Estimated by a model fitted to DFT

I4₁/amd indium sulfide (001)/R-3c lanthanum aluminate (01-12) stack / ML-r2SCAN+rVV10 / work of interfacial separation 0.96 J/m²
P6₃/mmc lanthanum(0001)/Cmcm scandium digermanide (001) stack / ML-r2SCAN+rVV10 / work of interfacial separation 2.55 J/m²
Fm-3m Xe(110) on P2/c ScTaO4(110) / ML-r2SCAN+rVV10 / work of interfacial separation 0.19 J/m²
Pbcn ditungsten carbide (101)/P6₃/mmc lanthanum fluoride selenide (0001) stack / ML-r2SCAN+rVV10 (remark: this method failed a lab check: work of separation) / work of interfacial separation 1.38 J/m²
P6₃/mmc chromium aluminum carbide (10-10)/P6₃/mcm Y₅Si₃(10-10) stack / ML-r2SCAN+rVV10 / work of interfacial separation 2.2 J/m²
Cmcm Hf3AlN(010) on Pna21 ZnCl2(010) / ML-r2SCAN+rVV10 (remark: this method failed a lab check: work of separation) / work of interfacial separation 2.08 J/m²
C2/c Pd₅B₂(100)/F-43m gallium arsenide (110) stack / ML-r2SCAN+rVV10 (remark: this method failed a lab check: work of separation) / work of interfacial separation 1.75 J/m²
tin(100)/lanthanum phosphate (001) (monazite type) / ML-r2SCAN+rVV10 (remark: this method failed a lab check: a work of adhesion's change between two substrates) / work of separation (WoS) 0.46 J/m²
Im-3m molybdenum(100)/P6₃mc beryllium oxide (11-20) stack / ML-r2SCAN+rVV10 (remark: this method failed a lab check: work of separation) / work of interfacial separation 2.04 J/m²
Li(110) on SrO-ended SrTiO3(001) (cubic perovskite structure) / ML-r2SCAN+rVV10 (remark: this method failed a lab check: a work of adhesion's change between two substrates) / work of separation (WoS) 0.92 J/m²
AgMg(110)/C-terminated ditungsten carbide (110) (ζ-Fe2N type) / ML-r2SCAN+rVV10 (remark: this method has passed no lab check, and failed one on pairs that react) / work of separation (WoS) 2.18 J/m²
Pnma Cd₂GeAs₄(100)/I4/mmm barium orthoplumbate (112) stack / ML-r2SCAN+rVV10 / work of interfacial separation 1.35 J/m²
R-3m bismuth(01-15)/P6₃/mmc Zr₂InN(0001) stack / ML-r2SCAN+rVV10 / work of interfacial separation 2.36 J/m²
R-3m barium orthovanadate (0001)/Pbcn calcium metaniobate (100) stack / ML-r2SCAN+rVV10 / work of interfacial separation 1.42 J/m²
Fd-3m silicon(110)/Fm-3m K₂Pt(110) stack / ML-r2SCAN+rVV10 / work of interfacial separation 1.79 J/m²
C2/m TaSb2(10-1) on P-6m2 GaSe(0001) / ML-r2SCAN+rVV10 (remark: this method failed a lab check: work of separation) / work of interfacial separation 0.25 J/m²
R-3m PdCoO2(01-15) on P4/mmm NbIr(100) / ML-r2SCAN+rVV10 / work of interfacial separation 4.1 J/m²
Pn-3m SiC₂N₄(110)/R-3m CuRhO₂(10-14) stack / ML-r2SCAN+rVV10 / work of interfacial separation 0.81 J/m²
Pm-3m ThRh₃(100)/Pm-3m FeCo(110) stack / ML-r2SCAN+rVV10 / work of interfacial separation 4.36 J/m²
Fm-3m magnesium stannide (111)/R-3m strontium nitride iodide (0001) stack / ML-r2SCAN+rVV10 / work of interfacial separation 0.3 J/m²
P6₃/mmc Zr₂InN(0001)/I4/mcm rubidium azide (112) stack / ML-r2SCAN+rVV10 (remark: this method failed a lab check: work of separation) / work of interfacial separation 0.85 J/m²
P63/mmc PdTe(10-11) on P21/m Pt6Si5(001) / ML-r2SCAN+rVV10 / work of interfacial separation 2.04 J/m²
P63/mmc Nb4AlC3(0001) on I4/mmm Ba4Sb2O(001) / ML-r2SCAN+rVV10 (remark: this method failed a lab check: work of separation) / work of interfacial separation 1.37 J/m²
P6₃/m Ti₃Se₄(10-10)/R-3m strontium cyanamide (01-12) stack / ML-r2SCAN+rVV10 (remark: this method failed a lab check: work of separation) / work of interfacial separation 1 J/m²